README: all listed values are machine-learned estimates of what the stated method would give and should not be cited as calculations or measurements. Some random noise has been added.

According to estimated HSE06, the association energy (neutral defects, isolated defects minus complex) for substitutional zinc adjacent to substitutional zirconium (Zn_Ge–Zr_Ge) in Ge equals 0.8 eV.
The predicted interfacial work of separation for Ir (111) bonded to tetragonal zirconia-type ZrO2 (101) with an amount of H equivalent to 0.14 ML in between (remark: this method failed a lab check: a work of adhesion's change between two substrates), using estimated r2SCAN+rVV10, is about 1.05 J m-2.
Applied to a substitutional Cl impurity next to a substitutional Mn impurity (ClSi–MnSi) in Si-I, estimated HSE06 gives the binding energy (positive if they attract) (between neutral defects) as 1.8 eV.
With exchange and correlation described by estimated r2SCAN, the relaxed adhesion energy (work per area to split the interface, minimized over which surface keeps the impurity) for an interface holding 3.3 atoms of Mg per square nanometre between Sb (0001) and MgTiO3 (10-14) (remark: not checked against measurements) is about 0.7 J m-2.
The binding energy (positive if they attract) (between neutral defects) obtained with estimated HSE06 for a vacancy of Ca next to interstitial Zn in CaF2 (Fm-3m) is 9.6 eV.
This section concerns Ca on Si's site next to interstitial Mn in diamond cubic Si (Fd-3m), whose binding energy (positive if they attract) (between neutral defects) in estimated HSE06 is about 2.49 eV.
Based on estimated r2SCAN+rVV10, the work of adhesion (energy per area to part the interface into relaxed surfaces, leaving the impurity where the energy is lower) for the interface between Pd (001) and PbF2 (111) containing an amount of Si equivalent to 0.75 ML (remark: this method failed a lab check: a work of adhesion's change between two substrates) is estimated at about 1.51 J m-2.
Here the relaxed interfacial work of separation for the Mg (0001)/V-terminated V3Si (001) interface with a sheet density of 7.3e14 Cl atoms per cm² (remark: this method has passed no lab check, and failed one on pairs that react) is given by estimated r2SCAN+rVV10 as 0.7 J m-2.
Note on Pt (001) on O-terminated PdCoO2 (0001) with S at 0.36 monolayer coverage where the two meet (remark: not checked against measurements): work of adhesion (energy per area to part the interface into relaxed surfaces, leaving the impurity where the energy is lower) with estimated r2SCAN is 0.05 J m-2.
